Estimates, from a fitted model

ML-estimated formation energy [eV per atom]:
U2O = -1.4
USiS4 = -1.3
CsUO3 = -3.2
uranium(III) oxide = -3.4
WUO5 = -2.9
Ac0.94H2Au0.06 (space group I4/mmm) = -0.66
SnNiPu = -0.55
PuZnO3 = -2.8